# Approximate values from a learned model for materials that may not exist (not calculations)

Formula & Method & Grain boundary segregation free energy [eV] \\
\hline
Rh alloyed with C (T = 700 K) & ML-DFT-r2SCAN & -0.74 \\
Mo alloyed with N (T = 600 K) & ML-DFT-r2SCAN & -2.15 \\
Mg in Pt at 850 K & ML-DFT-r2SCAN & 0.05 \\
Al alloyed with B (T = 400 K) & ML-DFT-r2SCAN & -0.88 \\
Al alloyed with Tl (T = 650 K) & ML-DFT-r2SCAN & -0.75 \\
Cu alloyed with Sn (T = 700 K) & ML-DFT-r2SCAN & -0.61 \\
Sb in Cu at 800 K & ML-DFT-r2SCAN & -0.71 \\
Ni alloyed with Zn (T = 450 K) & ML-DFT-r2SCAN & -0.18 \\
Al alloyed with Na (T = 750 K) & ML-DFT-r2SCAN & -0.77 \\
Ni alloyed with Ca (T = 400 K) & ML-DFT-r2SCAN & -1.65 \\
Mo alloyed with Te (T = 600 K) & ML-DFT-r2SCAN & -1.36 \\
Ta alloyed with O (T = 800 K) & ML-DFT-r2SCAN & -1.33 \\
Ag alloyed with La (T = 600 K) & ML-DFT-r2SCAN & -0.93 \\
Ag alloyed with Se (T = 600 K) & ML-DFT-r2SCAN & -0.32 \\
Ag alloyed with H (T = 550 K) & ML-DFT-r2SCAN & 0.00 \\
Ni in Ta at 550 K & ML-DFT-r2SCAN & -1.31 \\
Pt alloyed with Zr (T = 800 K) & ML-DFT-r2SCAN & -0.15 \\
Mo alloyed with Cl (T = 550 K) & ML-DFT-r2SCAN & -2.26 \\
Ta alloyed with H (T = 750 K) & ML-DFT-r2SCAN & -0.60 \\
Pd alloyed with Hg (T = 900 K) & ML-DFT-r2SCAN & -0.21 \\
Ti alloyed with Br (T = 850 K) & ML-DFT-r2SCAN & -0.53 \\
Ca in Ti at 600 K & ML-DFT-r2SCAN & -0.32 \\
bromine in hexagonal close-packed cobalt at 900 K & ML-DFT-r2SCAN & -1.08 \\
Ag alloyed with Tc (T = 600 K) & ML-DFT-r2SCAN & -0.04 \\
F in Rh at 500 K & ML-DFT-r2SCAN & -1.42 \\
Tl in Ag at 450 K & ML-DFT-r2SCAN & -0.27 \\
Ru alloyed with Ba (T = 450 K) & ML-DFT-r2SCAN & -1.94 \\
Mn in Ni at 850 K & ML-DFT-r2SCAN & -0.21 \\
Li in Al at 450 K & ML-DFT-r2SCAN & -0.23 \\
Cu alloyed with Ge (T = 400 K) & ML-DFT-r2SCAN & -0.41 \\
Al alloyed with As (T = 650 K) & ML-DFT-r2SCAN & -0.48 \\
Ge in Cu at 900 K & ML-DFT-r2SCAN & -0.37 \\